Approximate values: calculated results with some random noise added.

The table lists the approximate r2SCAN (Ansatz, unrelaxed) bulk-to-site segregation energy for arsenic in place of germanium at site 3, coordinated to 1 Ti and 3 Si, inside the amorphous Ti0.50(Si,Ge)0.50 layer contacting the Si0.5Ge0.5 substrate (sample 7) as -0.99 eV.
Note on the cubic BP(111)B/rhombohedral KLaO2(0001) interface: CBM of BP relative to KLaO2 with approximate r2SCAN+rVV10 with HSE06 band edges is about -3.13 eV.
For a system consisting of AgNbO3/Ba0.5Ca0.5TiO3 on SrTiO3(001), the approximate dielectric-dependent hybrid with spin–orbit coupling VBM of AgNbO3 relative to Ba0.5Ca0.5TiO3 is about 0.6 eV.
The approximate r2SCAN functional places the transition level ε(−/2−) measured from the VBM for the complex formed by a boron atom occupying a beryllium lattice site and a fluorine atom occupying an oxygen lattice site in wurtzite BeO (remark: B_Be–F_O can rearrange into a lower defect) at about 7.0 eV.
Property: electron SBH shift; system: an atom of arsenic inserted among 3 Ti and 5 Ge neighbours in a void of the amorphous Ti0.50Ge0.50 contact film on Ge (sample no. 1, site no. 1); approximate r2SCAN (VASP, unrelaxed) value: about -0.05 eV.
The approximate r2SCAN data give the lowest total energy found for defects 3.88 Å apart minus that of the nearest pair in the -3 charge state for the complex formed by a carbon atom occupying an oxygen lattice site and a nitrogen atom occupying an oxygen lattice site in baddeleyite (ZrO2) (remark: a level of C_O–N_O may be missing) as -0.01 eV.
For a system consisting of the complex formed by a substitutional arsenic dopant and a substitutional carbon dopant in diamond cubic Si, the approximate HSE06 transition level ε(+/0) measured down from the CBM is about 0.8 eV.
The approximate HSE06 data give the Eb (positive = bound) for Fermi level at the host's own trapped hole's level for Ga on In's site next to W on In's site in bixbyite In2O3 (Ia-3) as about 0.05 eV.
The approximate HSE06 number for the metastable transition level ε(+/0) measured down from the CBM of Se on P's site next to interstitial H in zinc-blende InP (F-43m) is 0.9 eV.
For reference, the approximate r2SCAN segregation energy from bulk Si0.5Ge0.5 for Pb in place of Ge or Si at the interface of Si0.5Ge0.5 on Si(110) (1.19×10¹⁴ per cm²) (remark: the alloy is an ordered stand-in) is -0.1 eV.
With approximate r2SCAN+rVV10 with HSE06 band edges, the ΦBn for P42/mnm Ti2N(210) on F-43m AlAs(110) (remark: this method failed a lab check: a barrier's change between two metals on one substrate) is 0.85 eV.
Here the E_mig for 3D diffusion for Fe migration by the interstitial mechanism in GaAs (F-43m, zinc-blende, charge +1, unpaired electrons: 3) (remark: The search reached its limit of time before it had tried every likely hop, so a lower path is likelier than usual) is given by approximate r2SCAN as 0.16 eV.
In approximate r2SCAN+rVV10 with HSE06 band edges, the CBM of AlAs relative to Rb2PtS2 associated with the cubic AlAs(110)/orthorhombic Rb2PtS2(011) interface is -0.91 eV.
For the migration barrier Em in the [0 1 0] direction for iron hopping between interstitial positions in θ-Al2O3 (C2/m, 3+ charge state, unpaired electrons: 5), the approximate HSE06 value is 0.2 eV.
For the complex formed by an aluminum atom occupying a titanium lattice site and a strontium-site vacancy in tetragonal SrTiO3 (remark: sensitive to the host's soft mode; the perfect host can distort, which the reference lacks; the host may rearrange around Al_Ti–v_Sr(0)), we find the approximate HSE06 metastable transition level ε(0/−) measured down from the CBM to be 2.98 eV.
For diffusion of gallium-site zirconium via gallium vacancies in β-Ga2O3 (C2/m, 2- charge state) (remark: r2SCAN's barrier changed by -0.36 eV from the smaller supercell to the larger, so it may not be converged in the cell's size), the upper limit on E_mig for (0 0 1) in-plane diffusion at the approximate r2SCAN level of theory is 3.3 eV.
For MoTeS on WTeS (remark: this method failed a lab check: barrier for holes), approximate r2SCAN+rVV10 with HSE06 band edges gives the VBM of WTeS relative to MoTeS as -0.2 eV.
Approximate HSE06 puts the Eb (positive = bound) for neutral defects for the complex formed by a germanium atom occupying a gallium lattice site and a magnesium atom occupying a gallium lattice site in alpha-GaN at about 3.56 eV.
